ML estimates (not first-principles results):

ML-DD-RSH-CAM run on orthorhombic lead monoselenide (PbSe) (Pnma), selenium-site bromine (remark: further charges may be stable) finished: donor level (+1/0) above E_v = 1.2 eV
ML-HSE run on monoclinic AgAuO2 (P2_1/c), oxygen-site nitrogen (remark: further charges may be stable) finished: donor level (+1/0) above E_v = 0.1 eV
ML-r²SCAN with HSE06 band edges run on triclinic Li8Ta2O9 (P-1), oxygen-site bromine (remark: further charges may be stable) finished: donor level (+1/0) above E_v = 4.7 eV
ML-HSE run on RhV3O9 (C2/c), Mn on Rh's site (remark: further charges may be stable) finished: donor level (+1/0) above E_v = 0.6 eV
ML-r²SCAN+rVV10 with HSE06 band edges run on Ag2CaSnTe4 (I-4), Sr on Ag's site (remark: further charges may be stable) finished: donor level (+1/0) above E_v = 1.2 eV
ML-DD-RSH-CAM run on tetragonal In2AsP (I-42d), phosphorus-site tellurium (remark: further charges may be stable) finished: donor level (+1/0) above E_v = 1.0 eV
ML-r²SCAN with HSE06 band edges run on CuScSe2 (P3m1), Co on Cu's site (remark: further charges may be stable) finished: donor level (+1/0) above E_v = 0.5 eV
ML-r²SCAN+rVV10 with HSE06 band edges run on hexagonal molybdenum(IV) selenide (MoSe2) (P6_3/mmc), molybdenum-site iron (remark: further charges may be stable) finished: donor level (+1/0) above E_v = 0.3 eV
ML-DD-RSH-CAM run on BiTaO4 (Pnna), W on Ta's site (remark: further charges may be stable) finished: donor level (+1/0) above E_v = 3.8 eV
ML-HSE run on CdGa3GeTe5As5 (P-1), N on As's site (remark: further charges may be stable) finished: donor level (+1/0) above E_v = 0.0 eV
ML-HSE run on ZnSnO3 (R-3), Cl on O's site (remark: further charges may be stable) finished: donor level (+1/0) above E_v = 3.4 eV
ML-DD-RSH-CAM run on Tl2ScF5 (C2/c), F vacancy (remark: further charges may be stable) finished: donor level (+1/0) above E_v = 4.8 eV